Rough figures, taken from calculations and perturbed at random.

With the approximate HSE06 + SOC functional, the conduction band offset E_c(second layer) − E_c(first layer) for the interface of AlGaN (81.25% Al) with AlN (substrate: In0.0625Al0.9375N(10−10)) works out to about 0.10 eV.
Next is the Co Σ11(113) grain boundary with Si substituted at the tight site, where approximate r2SCAN (VASP, cutoff ev: 450, mesh ang: 32) puts the grain boundary segregation energy per defect at -0.14 eV.
System: P-3m1 SrMg2Sb2(10-11) on P212121 BaGeO3(001); functional: approximate r2SCAN+rVV10 with HSE06 band edges; valence band offset E_v(film) − E_v(substrate): about 4.09 eV.
Result for La5Si3/Si(111), with B segregation (remark: this method failed its lab check), approximate r2SCAN with HSE06 band edges level, φ_Bn: about 0.4 eV.
Within approximate DFT (r2SCAN), the migration barrier in the (0 0 1) plane for migration of the Al interstitial in ordered zinc-blende In0.5Ga0.5As (P-4m2, triply positive) comes to 1.4 eV.
For CaSi/c-BN(001) (remark: this method failed its lab check), the approximate r2SCAN with HSE06 band edges φ_Bn is 3.0 eV.
